Machine-learned estimates follow: all values approximate what the named method would give, and none is a calculation or measurement. Some random noise has been added.

Our estimated HSE06 estimate of the neutral-state binding energy for In on the Ge sublattice and an extra Nb atom between lattice sites on neighbouring sites in SiGe is 1.3 eV.
The estimated HSE06 data give the association energy (energy released on pairing, with all species neutral) for substitutional Se on the Si site in the first coordination shell of an interstitial Hf atom in Si (Fd-3m) as 0.8 eV.
Estimated binding energy (separated minus paired, all defects neutral) for a complex of a substitutional F atom and the S_i defect at nearest-neighbour separation in Si (estimated HSE06): 3.8 eV.
Within the estimated HSE06 approximation, the pair binding strength (energy by which the neutral pair lies below its separate neutral constituents) for the Mn interstitial and the Cd_Si substitutional defect side by side in SiGe (F-43m) takes the value 1.7 eV.
We report the estimated HSE06 interstitial trapping energy (energy before capture minus energy after, neutral charge states throughout) for an interstitial Cu atom held at a cluster of one Bi substituted next to a vacancy in Ge as about 3.05 eV.
For a single Mg3V defect in silicon after capturing interstitial C (remark: all defects neutral), we find the estimated HSE06 incremental interstitial binding energy to be 2.96 eV.
Entry for a vacancy decorated with two Sb on adjacent substitutional sites in Si (Fd-3m) with an extra Pt atom between lattice sites attached (remark: all defects neutral): estimated HSE06 interstitial trapping energy = 3.4 eV.
Note that the estimated HSE06 pairwise binding energy for Ni at an interstitial site and the W-on-Ge substitution on neighbouring sites in SiGe (remark: all defects neutral) is 2.87 eV.
With estimated HSE06, the defect-defect binding energy for a substitutional Zr atom directly beside interstitial Ni in germanium (remark: all defects neutral) is about 2.3 eV.
For the S_i defect directly beside one P atom in place of a host Si atom in Si, estimated HSE06 gives the pair dissociation energy (energy needed to split the neutral pair into isolated neutral defects) as 0.8 eV.
The entry for Ag at an interstitial site as a nearest neighbour of an interstitial Li atom in silicon records the estimated HSE06 pair binding energy (neutral charge states, negative if unbound) as 0.98 eV.
We consider the defect in germanium made by adding an extra Zr atom between lattice sites to a vacancy whose nearest neighbours include three Si, for which the estimated HSE06 interstitial binding energy (relative to the existing neutral cluster and a distant neutral interstitial, positive if bound) is 3.29 eV.
The value we adopt for the estimated HSE06 defect-defect binding energy of the first-neighbour pair formed by a single Bi atom replacing Si and a single vanadium atom replacing Ge in SiGe (remark: all defects neutral) is 1.34 eV.
With the estimated HSE06 functional, the interstitial-to-cluster binding energy for a vacancy with four Al on neighbouring lattice sites in Ge (Fd-3m) after capturing the Cr_i defect (remark: all defects neutral) works out to about 2.5 eV.
The value we adopt for the estimated HSE06 association energy (energy released on pairing, with all species neutral) of the first-neighbour pair formed by vanadium at a site normally held by Si and one La atom in place of a host Si atom in SiGe, ordered as zinc blende (the real alloy is random) is 1.97 eV.
For the Ni_Ge substitutional defect as a nearest neighbour of interstitial F in SiGe, the estimated HSE06 binding energy (separated minus paired, all defects neutral) is 0.70 eV.
The predicted pair stabilization energy (energy saved by combining two neutral defects into a neutral complex) for the nearest-neighbour pair of the Cu interstitial and a single S interstitial in Si, using estimated HSE06, is 0.55 eV.
